Machine-learning estimates, not calculations

$\mathrm{Au_{i}}$ diffusion in monoclinic hafnia (space group P2$_1$/c) (q=+2) was studied in ML-HSE06, where its migration barrier equals 3.19 eV.

Within ML-predicted r2SCAN, $\mathrm{B_{i}}$ diffusion in rock-salt zirconium nitride (space group Fm-3m) is found to have a migration barrier of 1.75 eV.

Within surrogate HSE06, $\mathrm{Sb_{i}}$ diffusion in cuprite copper(I) oxide (space group Pn-3m) (q=+1) is found to have a migration barrier of 0.51 eV.

$\mathrm{Pt_{i}}$ diffusion in wurtzite zinc oxide (space group P6$_3$mc) (q=+2) was studied in ML-predicted r2SCAN, where its migration barrier equals 1.16 eV.

Ta migration by the vacancy mechanism in ZnS (space group F-43m) (zinc-blende, on Zn's site, paired with a vacancy of Zn, charge -2) was studied in ML-predicted r2SCAN, where its migration barrier equals 1.58 eV.

$\mathrm{Cr_{i}}$ diffusion in rhombohedral LAO (space group R-3c) (q=0) was studied in ML-predicted HSE06, where its migration barrier equals 1.5 eV.

Within estimated r2SCAN, $\mathrm{S_{i}}$ diffusion in bixbyite scandia (space group Ia-3) (q=+2) is found to have a migration barrier of 1.71 eV.

Ag migration by the interstitial mechanism in SiGe (space group F-43m) (ordered zinc-blende, charge 0) was studied in estimated r2SCAN, where its migration barrier equals 0.5 eV.

$\mathrm{Cr_{i}}$ diffusion in rutile tin dioxide (space group P4$_2$/mnm) (q=+1) was studied in surrogate r2SCAN, where its migration barrier equals 0.34 eV.

$\mathrm{Mn_{i}}$ diffusion in rutile germania (space group P4$_2$/mnm) (q=+4) was studied in ML-r2SCAN, where its migration barrier equals 1.24 eV.

The yttrium–vacancy pair moving on the niobium sublattice in bcc niobium (space group Im-3m) was studied in ML-r2SCAN, where its migration barrier equals 1.19 eV.

Within surrogate r2SCAN, Ge migration by the interstitial mechanism in YF3 (space group Pnma) (orthorhombic, charge +4) is found to have a migration barrier of 2.04 eV.

Within ML-r2SCAN, $\mathrm{Re_{i}}$ diffusion in β-gallium(III) oxide (space group C2/m) (q=+1) is found to have a migration barrier of 1.51 eV.

$\mathrm{Sr_{i}}$ diffusion in zinc-blende ZnSe (space group F-43m) (q=+2) was studied in ML-predicted HSE06, where its migration barrier equals 1.19 eV.

Within ML-estimated HSE06, $\mathrm{S_{i}}$ diffusion in wurtzite beryllium oxide (space group P6$_3$mc) (q=0) is found to have a migration barrier of 1.53 eV.

The boron–vacancy pair moving on the calcium sublattice in fluorite-type calcium fluoride (space group Fm-3m) (q=-1) was studied in ML-r2SCAN, where its migration barrier equals 1.38 eV.

Within estimated HSE06, As migration by the interstitial mechanism in C (space group Fd-3m) (diamond-cubic, charge 0) is found to have a migration barrier of 4.45 eV.

Within ML-estimated HSE06, As migration by the interstitial mechanism in ZrSiO4 (space group I41/amd) (zircon-type, charge -1) is found to have a migration barrier of 0.65 eV.

Br migration by the interstitial mechanism in GaN (space group P63mc) (wurtzite, charge +3) was studied in ML-predicted r2SCAN, where its migration barrier equals 1.45 eV.

Within ML-predicted HSE06, $\mathrm{Pt_{i}}$ diffusion in zinc-blende cadmium telluride (space group F-43m) (q=0) is found to have a migration barrier of 0.72 eV.

Within estimated HSE06, the fluorine–vacancy pair moving on the oxygen sublattice in tetragonal STO (space group I4/mcm) (q=+3) is found to have a migration barrier of 0.68 eV.

O migration by the vacancy mechanism in CoSi2 (space group Fm-3m) (fluorite-type, on Co's site, paired with a vacancy of Co) was studied in ML-r2SCAN, where its migration barrier equals 3.69 eV.

$\mathrm{Co_{i}}$ diffusion in 3C-silicon carbide (space group F-43m) (q=+1) was studied in ML-HSE06, where its migration barrier equals 2.82 eV.

$\mathrm{Ni_{i}}$ diffusion in θ-aluminum oxide (space group C2/m) (q=+1) was studied in ML-predicted r2SCAN, where its migration barrier equals 0.16 eV.